{"formula": "amorphous Si84Nb16 oxide", "xc": "ML-r2SCAN+rVV10", "remark": "a learned potential made the glass", "E [GPa]": 61}
{"formula": "amorphous Cu66Si34 oxynitride with 30% N", "xc": "ML-r2SCAN+rVV10", "remark": "a learned potential made the glass", "E [GPa]": 87}
{"formula": "amorphous tin titanium hafnium oxide (Sn0.55Ti0.35Hf0.1O2)", "xc": "ML-r2SCAN+rVV10", "remark": "a learned potential made the glass", "E [GPa]": 128}
{"formula": "amorphous Al35Ca34Si31 oxide", "xc": "ML-r2SCAN+rVV10", "remark": "a learned potential made the glass", "E [GPa]": 84}
{"formula": "amorphous titanium germanium niobium oxide (Ge/(Ti+Ge+Nb) = 0.32, Nb/(Ti+Ge+Nb) = 0.13)", "xc": "ML-r2SCAN+rVV10", "remark": "a learned potential made the glass", "E [GPa]": 87}
{"formula": "a-AlSiBON (29.3 at.% Al, 7.1 at.% Si, 5.4 at.% B, 41.9 at.% O and 16.3 at.% N)", "xc": "ML-r2SCAN+rVV10", "remark": "a learned potential made the glass", "E [GPa]": 158}
{"formula": "amorphous Mo56B40P4", "xc": "ML-r2SCAN meta-GGA", "remark": "a learned potential made the glass; the modulus is about 15% above a fully relaxed glass's", "E [GPa]": 264}
{"formula": "amorphous Al57P43 oxide", "xc": "ML-r2SCAN+rVV10", "remark": "a learned potential made the glass", "E [GPa]": 82}
{"formula": "amorphous Zr45Mo30Ta25 oxide", "xc": "ML-r2SCAN+rVV10", "remark": "a learned potential made the glass", "E [GPa]": 86}
{"formula": "amorphous Ti70Cu21Zr9 oxide", "xc": "ML-r2SCAN+rVV10", "remark": "a learned potential made the glass", "E [GPa]": 118}
{"formula": "amorphous C71Ga29 oxide", "xc": "ML-r2SCAN+rVV10", "remark": "a learned potential made the glass", "E [GPa]": 43.7}
{"formula": "a-ZrSiAlON (29.3 at.% Zr, 6.2 at.% Si, 3.1 at.% Al, 33.2 at.% O and 28.3 at.% N)", "xc": "ML-r2SCAN+rVV10", "remark": "a learned potential made the glass", "E [GPa]": 149}
{"formula": "amorphous Al64In36 oxide", "xc": "ML-r2SCAN+rVV10", "remark": "a learned potential made the glass", "E [GPa]": 133}
{"formula": "amorphous Al73Ba27 oxide", "xc": "ML-r2SCAN+rVV10", "remark": "a learned potential made the glass", "E [GPa]": 81}
{"formula": "a-Te-Se-Ba (37 at.% Se and 17 at.% Ba, balance Te)", "xc": "ML-r2SCAN+rVV10", "remark": "a learned potential made the glass", "E [GPa]": 21.1}
{"formula": "amorphous tin barium oxide (Ba/(Sn+Ba) = 0.25)", "xc": "ML-r2SCAN+rVV10", "remark": "a learned potential made the glass", "E [GPa]": 86}